Estimates for ideal, clean interfaces

1. tantalum trisulfide (101̄)/nickel(110): ML-predicted r2SCAN+rVV10 work per unit area to separate the interface into two free surfaces 2.09 J/m²
2. tantalum diantimonide (201̄)/iron(111): ML-predicted r2SCAN+rVV10 work per unit area to separate the interface into two free surfaces 2.34 J/m²
3. iron rhodium (110)/Nb₃Se₄(101̄0): ML-predicted r2SCAN+rVV10 work per unit area to separate the interface into two free surfaces 1.84 J/m²
4. platinum silicide (100)/Zr₅Te₆(101̄0): ML-predicted r2SCAN+rVV10 work per unit area to separate the interface into two free surfaces 1.76 J/m²
5. iridium(100)/magnesium germanium nitride (010): ML-predicted r2SCAN+rVV10 (remark: this method failed a lab check: work of separation) work per unit area to separate the interface into two free surfaces 3.06 J/m²
6. P63/mmc Tl(10-10) on Amm2 KNbO3(010): ML-predicted r2SCAN+rVV10 (remark: this method failed a lab check: work of separation) work per unit area to separate the interface into two free surfaces 0.46 J/m²
7. HfGeTe₄(010)/strontium chloride (110): ML-predicted r2SCAN+rVV10 work per unit area to separate the interface into two free surfaces 0.16 J/m²
8. vanadium dihydride (111)/LaMg(110): ML-predicted r2SCAN+rVV10 work per unit area to separate the interface into two free surfaces 1.96 J/m²
9. Nb₄N₅(100)/dihafnium silicide (001): ML-predicted r2SCAN+rVV10 work per unit area to separate the interface into two free surfaces 4.08 J/m²
10. P6/mmm NbAu2(10-10) on I4/mmm BaO2(001): ML-predicted r2SCAN+rVV10 (remark: this method failed a lab check: work of separation) work per unit area to separate the interface into two free surfaces 4.64 J/m²
11. cobalt aluminide (110)/diniobium carbide (100): ML-predicted r2SCAN+rVV10 work per unit area to separate the interface into two free surfaces 3.26 J/m²
12. Ca₃SiO(100)/Ca₃GeO(121): ML-predicted r2SCAN+rVV10 work per unit area to separate the interface into two free surfaces 1.99 J/m²
13. niobium-germanium(111)/copper(111): ML-predicted r2SCAN+rVV10 work per unit area to separate the interface into two free surfaces 3.25 J/m²
14. copper(II) sulfide (0001)/niobium diboride (0001): ML-predicted r2SCAN+rVV10 work per unit area to separate the interface into two free surfaces 4.1 J/m²
15. Nb₃Al₂C(100)/osmium(0001): ML-predicted r2SCAN+rVV10 work per unit area to separate the interface into two free surfaces 4.64 J/m²
16. silver subfluoride (101̄0)/niobium(100): ML-predicted r2SCAN+rVV10 work per unit area to separate the interface into two free surfaces 3.32 J/m²
17. V₂GaC(0001)/zirconium pentatelluride (010): ML-predicted r2SCAN+rVV10 work per unit area to separate the interface into two free surfaces 2.05 J/m²
18. indium bismuthide (001)/Pt₃Si(111̄): ML-predicted r2SCAN+rVV10 work per unit area to separate the interface into two free surfaces 1.37 J/m²
19. copper(100)/Cu₂CdSnTe₄(001): ML-predicted r2SCAN+rVV10 (remark: this method failed a lab check: work of separation) work per unit area to separate the interface into two free surfaces 1.47 J/m²
20. NdCd(100)/tetragonal yttrium disilicide (103): ML-predicted r2SCAN+rVV10 work per unit area to separate the interface into two free surfaces 2.26 J/m²
21. R-3m Bi2Te3(0001) on I41/a CaWO4(001): ML-predicted r2SCAN+rVV10 work per unit area to separate the interface into two free surfaces 0.25 J/m²
22. Co₂MnSi(111)/digallium pentatelluride (100): ML-predicted r2SCAN+rVV10 (remark: this method failed a lab check: work of separation) work per unit area to separate the interface into two free surfaces 2.56 J/m²
23. titanium trialuminide (001)/cadmium oxide (100): ML-predicted r2SCAN+rVV10 (remark: this method failed a lab check: work of separation) work per unit area to separate the interface into two free surfaces 2.37 J/m²
24. tantalum disilicide (0001) covered by rhenium(0001): ML-predicted r2SCAN+rVV10 (remark: this method has passed no lab check, and failed one on pairs that react) reversible work per unit area to separate the interface into two free surfaces 4.68 J/m²
25. I41/amd Sn(110) on P21212 Pd7Se4(110): ML-predicted r2SCAN+rVV10 work per unit area to separate the interface into two free surfaces 2.11 J/m²
26. rhenium(0001)/silver hexafluoroantimonate (110): ML-predicted r2SCAN+rVV10 (remark: this method failed a lab check: work of separation) work per unit area to separate the interface into two free surfaces 1.23 J/m²
27. titanium(101̄1)/silver gallium selenide (103): ML-predicted r2SCAN+rVV10 (remark: this method failed a lab check: work of separation) work per unit area to separate the interface into two free surfaces 3.02 J/m²
28. Cmce Ga(001) on Pnma NiGe(101): ML-predicted r2SCAN+rVV10 work per unit area to separate the interface into two free surfaces 2.21 J/m²
29. Fm-3m PaN(100) on P213 RuGe(100): ML-predicted r2SCAN+rVV10 (remark: this method failed a lab check: work of separation) work per unit area to separate the interface into two free surfaces 3.53 J/m²
30. LaPd₃(111)/Ba₃As₂O₈(0001): ML-predicted r2SCAN+rVV10 (remark: this method failed a lab check: work of separation) work per unit area to separate the interface into two free surfaces 1.19 J/m²
31. cadmium bromide (0001) [4H polytype]/Ca₃GeO(110): ML-predicted r2SCAN+rVV10 work per unit area to separate the interface into two free surfaces 0.57 J/m²
32. thallium iodide (010)/CaNb₂O₄(011): ML-predicted r2SCAN+rVV10 work per unit area to separate the interface into two free surfaces 0.81 J/m²